| formula | symmetry | method | result |
|---|---|---|---|
| B3O6Y | P63/mmc, #194 | ML-HSE06 | high-frequency dielectric constant 2.5 |
| AlP2 | I4cm, #108 | ML-r2SCAN and r2SCAN+rVV10 | high-frequency dielectric constant 7.9 |
| La2S3 | P21/m, #11 | ML-r²SCAN | high-frequency dielectric constant 6.2 |
| C12H12F4I2N2 | P-1 | ML-HSE06 | high-frequency dielectric constant 2.8 |
| As4Ba2Mg4Sn2Te3 | C2, #5 | ML-r2SCAN and r2SCAN+rVV10 | high-frequency dielectric constant 8 |
| Sr3Cu2O4F2 | I4/mmm | ML-HSE06 | high-frequency dielectric constant 3.8 |
| O6Sc2Te | Pca21, #29 | ML-r²SCAN | electronic dielectric permittivity ε_el (r2SCAN meta-GGA) 4.1 |
| Cs2LaNdTe6Zn2 | Cm, #8 | ML-r²SCAN | electronic dielectric permittivity ε_el (r2SCAN meta-GGA) 6.0 |
| OSe2Y2 | Immm, #71 | ML-HSE06 | high-frequency dielectric constant 5.6 |
| ordered Ba0.5Sr0.5ZrO3 | P4/mmm, #123 | ML-r2SCANh | high-frequency dielectric constant 4.2 |
| CrKLiO4 | P31c, #159 | ML-r²SCAN | high-frequency dielectric constant 2.7 |
| Cu2MnSiTe4 | Pm, #6 | ML-r²SCAN | electronic dielectric permittivity ε_el (r2SCAN meta-GGA) 11 |
| CdNaSbSe3 | C2/c, #15 | ML-r²SCAN | high-frequency dielectric constant 7.8 |
| AsCaCrNbNiO9 | C2/c, #15 | ML-r2SCAN+U and HSE06 | high-frequency dielectric constant 4.4 |
| MgGe2Se5 | Pbcn | ML-r²SCAN | electronic dielectric permittivity ε_el (r2SCAN meta-GGA) 6.2 |
| Cd3MgNi6O12Zn2 | P-1, #2 | ML-PBE0 | high-frequency dielectric constant 4.7 |
| InO5PV | P-1, #2 | ML-HSE06 | high-frequency dielectric constant 3.9 |
| ordered Al0.75Ga0.25P | P-43m, #215 | ML-HSE06 | high-frequency dielectric constant 7.7 |
| Ba2F20WZr3 | P1, #1 | ML-HSE06, on the structure from r2SCAN | high-frequency dielectric constant 2.3 |
| KLaO12P4 | P21, #4 | ML-HSE06 | high-frequency dielectric constant 2.5 |
| CaO8Ta2Zn2 | C2/c, #15 | ML-HSE06 | high-frequency dielectric constant 3.8 |
| Pd3Rb2S4 | Fmmm, #69 | ML-r²SCAN | high-frequency dielectric constant 6.1 |
| Al2Te3 | P21/c, #14 | ML-r2SCAN and r2SCAN+rVV10 | high-frequency dielectric constant 6.3 |
| ordered Rb0.5Na0.5Ba0.5Ca0.5H3 | F-43m, #216 | ML-r²SCAN | electronic dielectric permittivity ε_el (r2SCAN meta-GGA) 3.3 |
| CrCu3GaO5 | Pnma, #62 | ML-HSE06 | high-frequency dielectric constant 5.4 |
| BiCrSe3 | Pnma, #62 | ML-r2SCAN+rVV10 and PBEsol+U | high-frequency dielectric constant 16 |
| CuGaSSe | Cc, #9 | ML-r²SCAN | electronic dielectric permittivity ε_el (r2SCAN meta-GGA) 8 |
| AgH3K4Se4 | P1, #1 | ML-r2SCAN and r2SCAN+rVV10 | high-frequency dielectric constant 3.6 |
| Ba4Br2F8Zn | Amm2, #38 | ML-HSE06 | high-frequency dielectric constant 2.7 |
| AlAuS4Zn2 | I-42m, #121 | ML-r²SCAN | high-frequency dielectric constant 6.0 |
| CrGa2O8Pu | P21212, #18 | ML-HSE06 | high-frequency dielectric constant 5.2 |
| O11Te4Y2 | C2/c, #15 | ML-HSE06 | high-frequency dielectric constant 4.1 |